Throughout this document, values are a machine-learned model's estimates of what the named functional would produce, not calculations or measurements. Some random noise has been added.

The estimated HSE06 result for the pairing energy (energy released on pairing) for neutral defects of O on C's site next to Te on C's site in 3C-SiC (F-43m) is 1.3 eV.
The estimated HSE06 number for the binding energy (isolated defects minus complex) for neutral pair from neutral constituents of antimony substituting for titanium next to aluminum substituting for titanium in rutile TiO₂ (P4₂/mnm) is 3.2 eV.
Our estimated r2SCAN estimate of the interfacial work of separation (both surfaces relaxed, impurity retained by the one that binds it more strongly) for hafnium(0001) on polar orthorhombic hafnia-type zirconia(210) with Ti at 1.08 monolayer coverage between them (remark: not checked against measurements) is 2.6 J/m2.
Question: For a pair made of an oxygen interstitial and a substitutional zirconium impurity in Si-I, what is the binding energy (neutral defects, positive means attraction) in estimated HSE06? Answer: 1.3 eV.
With exchange and correlation described by estimated r²SCAN+rVV10, the impurity-modified work of separation for nickel monoaluminide (110) bonded to cobalt disilicide (110) with Cl at 9.2 atoms per nm² in between (remark: this method has passed no lab check, and failed one on pairs that react) is 0.39 J/m2.
